Machine-learning estimates for known or invented materials (not simulated directly)

Calculations on NaYS₂ (R3̄m) with ML-r2SCAN meta-GGA yield a ΔE_f of -2.16 eV per atom.
Calculations on Cr dissolved in Ir at 450 K with ML-r2SCAN meta-GGA yield a ΔG_seg (bulk → GB) of -0.13 eV.
With ML-r2SCAN meta-GGA, we obtain for a neutral silver monovacancy in V₄Cu₇Ag₂P₃O₂₇ (Cmcm) (Ag-rich) a defect formation energy of 1.04 eV.
With ML-r2SCAN+rVV10 with HSE06 band edges, we obtain for monolayer bismuth telluride supported on palladium ditelluride (remark: this method failed a lab check) an E_c − E_F at the interface of -0.37 eV.
Calculations on a tetragonal yttrium disilicide (103)/orthorhombic tin tungstate (010) stack with ML-r2SCAN+rVV10 with HSE06 band edges (remark: this method failed a lab check) yield an E_c − E_F at the interface of 0.22 eV.
With ML-r2SCAN meta-GGA, we obtain for a ZrCu₅ contact to 3C-SiC(110) an interfacial energy per unit area (γ_int) of 1.80 J m-2.
Calculations on EuAu₂ (I4/mmm) with ML-r2SCAN meta-GGA yield a bulk modulus B_0 of 70 GPa.
Calculations on GeTi₅N₅ (C2/m) with ML-r2SCAN meta-GGA yield an intrinsic resistivity at 300 K of 56 μΩ cm.
Calculations on MgZn₃Ga₂As₂N₈ (Cm) with ML-r2SCAN+rVV10 yield a bulk modulus B_0 of 175 GPa.
With ML-r2SCAN meta-GGA, we obtain for the (112) face of Fe₅Ge₂B (I4/mcm) a work function φ of 4.43 eV.
With ML-r2SCAN meta-GGA, we obtain for Zn₅Cu₃Mo₈Pt₃ (C2/m) a bulk modulus B_0 of 205 GPa.
With ML-r2SCAN meta-GGA, we obtain for Ca₈Th₃Ti₅Ge₆O₃₆ (P1̄) a r2SCAN high-frequency relative permittivity of 4.48.
Calculations on tetragonal tin monoxide (001) covered by cubic zinc aluminate (100) with ML-r2SCAN+rVV10 (remark: this method failed a lab check) yield a separation work of 1.06 J m-2.
With ML-r2SCAN+U, we obtain for ZrNiF₆ (Fm3̄m) a predicted E_g of 5.53 eV.
Calculations on a neutral molybdenum monovacancy in Mo₂MnRu₃Zn₂ (Pn3̄m) (Mo-rich) with ML-r2SCAN meta-GGA yield a defect formation energy of 1.93 eV.
With ML-r2SCAN with HSE06 band edges, we obtain for a ScNiGa₂ contact to AlGaAs₂(001) (remark: this method failed a lab check) an E_c − E_F at the interface of 0.68 eV.
With ML-r2SCAN+rVV10, we obtain for hexagonal BaAgSb(112̄0) covered by cubic calcium oxide (100) (remark: this method failed a lab check) a separation work of 0.54 J m-2.
Calculations on SrCa3Se4 (R-3m) with ML-r2SCANh yield a ΔE_f of -2.37 eV per atom.
Calculations on FePt on Ge(110) with ML-r2SCAN with HSE06 band edges (remark: this method failed a lab check) yield an E_c − E_F at the interface of 0.60 eV.
With ML-r2SCAN+rVV10 with HSE06 band edges, we obtain for monolayer tungsten disulfide supported on nickel disilicide (110) (remark: this method failed a lab check) an E_c − E_F at the interface of 1.01 eV.
Calculations on H on O's site in Ca3WO6 (R-3) with ML-HSE06 hybrid DFT (remark: further charges may be stable) yield a (+1/0) charge transition level above the VBM of 3.87 eV.
Calculations on monolayer arsenene supported on silver(111) with ML-r2SCAN+rVV10 with HSE06 band edges (remark: this method failed a lab check) yield an E_c − E_F at the interface of 0.52 eV.
With ML-r2SCAN with HSE06 band edges, we obtain for substitutional fluorine on the oxygen site in Mg₃TeO₆ (R3̄) (in the growth that favours it most) (remark: further charges may be stable) a formation energy (E_F = E_g/2) of 0.58 eV.
Calculations on Li₃MnF₆ (P1) with ML-r2SCAN+U yield a G of 27.4 GPa.
Calculations on TlCr₃O₈ (C2/m) with ML-HSE06 hybrid DFT yield an electronic dielectric constant of 4.19.
Calculations on Sb₂O₃ (P2₁/c) (at 300 K) with ML-r2SCAN+rVV10 yield a lattice contribution to thermal conductivity in the isotopically pure limit of 2.13 W/m-K.
With ML-r2SCAN meta-GGA, we obtain for BaIn₂O₄ (Fd3̄m) a static dielectric constant κ of 11.5.
With ML-r2SCAN meta-GGA, we obtain for Ni₁₂Ti₆₆W₂₂ metallic glass (remark: a learned potential made the glass; the modulus is about 15% above a fully relaxed glass's) a Young modulus of 107 GPa.
Calculations on MnPtSc2O6 (Cm) with ML-r2SCAN+U yield a G of 61 GPa.
With ML-r2SCAN+U, we obtain for CdCrPuO6 (P-31c) a ΔE_f of -2.18 eV per atom.
Calculations on cubic zinc aluminate (100) covered by hexagonal tungsten carbide (101̄0) with ML-r2SCAN+rVV10 (remark: this method failed a lab check) yield a separation work of 1.78 J m-2.
Calculations on the a-ZrO₂/largely disordered BeIr interface with ML-r2SCAN meta-GGA (remark: a learned potential made the glass) yield an unrelaxed work of separation of 3.24 J m-2.